Estimated by a model fitted to DFT

Q: What does ML-HSE06 give for vacancy-assisted diffusion of substitutional I on O sites in bixbyite yttrium(III) oxide (q = +3)?
A: The migration barrier is 2.16 eV.

Q: What does ML-predicted HSE06 give for Cl on O's site next to In on La's site in hexagonal La2O3 (space group P-3m1) (remark: shallow levels aren't counted)?
A: The transition level above valence band (+1/-1) is 4.6 eV.